Estimates from a network trained on simulations for real and hypothetical materials (not calculations).

MgGdW2O8 (space group P-1) was studied in ML-r2SCAN, where its cohesive energy per atom equals 6.4 eV per atom. K₂TiSi₃O₉ (space group No. 146) was studied in ML-r2SCAN+rVV10, where its cohesive energy per atom equals 6.1 eV per atom. Within ML-r2SCAN, Rh₄Se₃Cu (space group No. 12) is found to have a cohesive energy per atom of 4.4 eV per atom. Within ML-r2SCAN, Pb₅Ti₂O₁₂ (space group No. 12) is found to have a cohesive energy per atom of 4.7 eV per atom.